Crystal  Space group  Case  Theory  Remark  Donor level (+/0) above E_v [eV]
AgZn2InS4  I-42m  In_Zn  ML-r2SCAN with HSE06 band edges  further charges may be stable  2.16
bismuth oxyselenide  C2/c  F_O  ML-r2SCAN+rVV10 with HSE06 band edges  further charges may be stable  1.60
NiSn2Pb2W2O14  C2/c  Sb on Sn's site  ML-HSE06  further charges may be stable  1.88
lithium ditungstate  P-1  C_O  ML-HSE06  further charges may be stable  3.40
magnesium silicon nitride  Pna21  Cu_Mg  ML-r2SCAN with HSE06 band edges  further charges may be stable  0.67
Na6CdBr8  Fm-3m  Se on Br's site  ML-DD-RSH-CAM  further charges may be stable  2.58
BaCa2GaO4F  I4/mcm  Cr on Ga's site  ML-DD-RSH-CAM  further charges may be stable  3.87
strontium hydroxide  Pnma  Cl_O  ML-HSE06  further charges may be stable  4.79